Formula	Space group	Method	Photon energy hν at the 10 per micron onset of direct absorption [eV]
FeGaLi8Br10	P2_1/m	ML-r2SCAN+rVV10 shifted to the HSE06 gap	4.49
VNiIn14O16	P2_1	ML-r2SCAN+U shifted to the HSE06 gap	2.44
Ca3C3Te	Cmmm	ML-r2SCAN shifted to the HSE06 gap	2.41
LiLa5H2SeO11	C2/c	ML-r2SCAN shifted to the HSE06 gap	5.77
PuCe3Ca4N8	R-3m	ML-r2SCAN shifted to the HSE06 gap	2.20
PdZn2O4	P4_122	ML-r2SCAN shifted to the HSE06 gap	3.31
Ca3Al3N5	P-1	ML-r2SCAN shifted to the HSE06 gap	4.76
CuLa2SbS5	Ima2	ML-r2SCAN shifted to the HSE06 gap	2.73
Nb3ErKP7O27	P2_1	ML-r2SCAN shifted to the HSE06 gap	5.23
NaReSiO6	P312	ML-r2SCAN shifted to the HSE06 gap	3.75
GaInBaTe4	P4/nbm	ML-r2SCAN shifted to the HSE06 gap with spin–orbit coupling	2.41
Al4InN5	Cmc2_1	ML-r2SCAN shifted to the HSE06 gap	4.83
K2MgO2	C2/m	ML-r2SCAN shifted to the HSE06 gap	5.06
Na2Sb5O3S2C2N2F9	P-1	ML-r2SCAN+rVV10 shifted to the HSE06 gap	4.35
GdBaSi4N7	P6_3mc	ML-r2SCAN shifted to the HSE06 gap	5.29
Na3TlNp2S6	P1	ML-r2SCAN+rVV10 shifted to the HSE06 gap	1.85
Cs2Np2NO4F7	P2_1/c	ML-r2SCAN shifted to the HSE06 gap	5.39
PaBaKO4	I4mm	ML-r2SCAN shifted to the HSE06 gap	6.14
BaGe3Te4	Cmmm	ML-r2SCAN+rVV10 shifted to the HSE06 gap	1.34
Pt5P3O12Np	P6_3/m	ML-r2SCAN shifted to the HSE06 gap	2.93
TaNaSeBr4	C2	ML-r2SCAN+rVV10 shifted to the HSE06 gap	3.01
HgLi6S4	P4_2/nmc	ML-r2SCAN shifted to the HSE06 gap	3.84
YDy3LiNa3F16	Pbcn	ML-r2SCAN shifted to the HSE06 gap	10.16
Sr2PN3	Cmce	ML-r2SCAN shifted to the HSE06 gap	4.39